We used a machine-learned model to estimate what the named method would give for every value below; these are not calculations or measurements. Some random noise has been added.

Next is the Hf(Si)–Fe(Si) center in zincblende SiGe (alloy in an ordered configuration), where surrogate HSE06 puts the pair binding energy (neutral defects, positive if bound) at 0.7 eV.
The surrogate HSE06 number for the total complex binding energy (summed formation energies of the neutral constituents minus that of the neutral cluster) of the dopant-decorated vacancy S2InV in silicon-I is 7.3 eV.
Surrogate HSE06 trap binding energy (last interstitial only, all species neutral, positive if trapped) for interstitial fluorine trapped by the BeV cluster in diamond-cubic Ge (#227): about 2.58 eV.
As for the iron–scandium complex (Fe_Si–Sc_Si) in zinc-blende SiGe (an ordered alloy), the association energy (energy cost of separating the pair) for neutral pair from neutral constituents with surrogate HSE06 comes out at 0.6 eV.
The surrogate HSE06 functional places the trap binding energy (last interstitial only, all species neutral, positive if trapped) for a complex of one vacancy and one Si on adjoining lattice sites in Ge with the Pd_i defect attached at about 3.6 eV.
The surrogate HSE06 number for the interstitial-to-cluster binding energy of a vacancy decorated with four B on adjacent substitutional sites in α-Ge with palladium at an interstitial site attached (remark: all defects neutral) is 2.8 eV.
The value we adopt for the surrogate HSE06 binding energy for neutral defects (positive = bound) of the scandium–niobium complex (Sc_i–Nb_Ge) in zinc blende SiGe (alloy in an ordered configuration) is 2.0 eV.
If you need the pair binding energy (neutral defects, isolated defects minus complex) for Cd on Si's site next to Hf on Si's site in diamond cubic Si (Fd-3m), surrogate HSE06 gives 0.7 eV.
Next is cobalt at an interstitial site bound to a vacancy whose nearest neighbours include four In in elemental silicon-I (remark: all defects neutral), where surrogate HSE06 puts the stepwise interstitial binding energy at 1.5 eV.
When a nearest-neighbor Sc_Si–Co_Si pair in diamond cubic silicon is treated with surrogate HSE06, the E_bind (isolated defects minus complex) for neutral pair from neutral constituents is 1.55 eV.
Surrogate HSE06 puts the capture energy (drop in energy on adding one neutral interstitial to the neutral cluster) for interstitial fluorine bound to a cluster of two C substituted next to a vacancy in diamond cubic Si (Fd-3m) at 3.18 eV.
With exchange and correlation described by surrogate HSE06, the interstitial-to-cluster binding energy for the defect in Si-I made by adding titanium at an interstitial site to a vacant site bordered by four In in substitutional positions (remark: all defects neutral) is 1.1 eV.
For the complex binding energy (positive if bound) for neutral pair from neutral constituents of O on Ge's site next to Se on Si's site in zinc-blende SiGe (F-43m, an ordered alloy), surrogate HSE06 yields about 2.1 eV.
The predicted binding energy (positive if they attract) (between neutral defects) for the sodium–tungsten complex (Na_{i}–W_{Ge}) in α-germanium, using surrogate HSE06, is about 1.0 eV.
Within the surrogate HSE06 approximation, the pair binding energy (neutral pair from neutral constituents, positive means attraction) for Hf on Ge's site next to interstitial Pt in diamond-cubic Ge (Fd-3m) takes the value 2.0 eV.
Modelling diamond-cubic Ge containing one iron atom in an interstitial position attached to a vacant site bordered by four Ga in substitutional positions (remark: all defects neutral) with surrogate HSE06, one finds that the interstitial-to-cluster binding energy is about 2.3 eV.
If you need the complex binding energy for neutral defects (positive if bound) for the Mo_i–Hf_i complex in diamond cubic Si (Fd-3m, #227), surrogate HSE06 gives 1.10 eV.
